Crystal  Method  Remark  Refractive index at 633 nm
amorphous Si₀.₃₆Al₀.₂₈Hf₀.₂₁Y₀.₁₅O₀.₇₁N₀.₇₁  ML-r²SCAN with HSE06's shift  a learned potential made the glass; this method failed a lab check  2.04